Predictions of a model fitted to DFT (not simulated directly)

Q: What does ML-DFT-HSE06 give for Ba3Nb6Cu2SiO21 (P1)?
A: The optical dielectric constant is 4.61.

Task: estimate the ML-r2SCAN+rVV10 with HSE06 band edges result for Co on Cd's site in Mg2CdSe3 (Cc) (in the growth that favours it most) (remark: further charges may be stable).
Answer: defect formation energy with E_F halfway between the VBM and CBM 0.26 eV

Q: What does ML-r2SCAN+rVV10 give for a-Sc0.36Zr0.23Mg0.21W0.2O1.362N0.299 (remark: a learned potential made the glass)?
A: The Young's modulus of elasticity is 121 GPa.

Task: estimate the ML-DFT-r2SCAN result for Hf2RuP (P2_1/m).
Answer: plasma energy ħω_p 3.50 eV

Q: What does ML-DFT-r2SCAN give for MgSn(SO4)3 (Pm)?
A: The optical dielectric constant is 2.50.

Q: What does an ML model of a dielectric-dependent hybrid+SOC give for the β-AlxIn1−xGaO3 (x = 0.75)–β-Al0.5In0.25Ga1.25O3 heterointerface on a (010) β-Al0.5In0.5GaO3 substrate (remark: this method failed a lab check)?
A: The ΔE_c (β-Al0.5In0.25Ga1.25O3 relative to β-Al0.75In0.25GaO3) is -0.27 eV.

Task: estimate the ML-DFT-r2SCAN result for an Y4CAsSe2(101) slab (P2/m).
Answer: E_surf 0.81 J/m^2

Task: estimate the ML-DFT-HSE06 result for La2MgZn16 (R3m).
Answer: predicted band gap 0.00 eV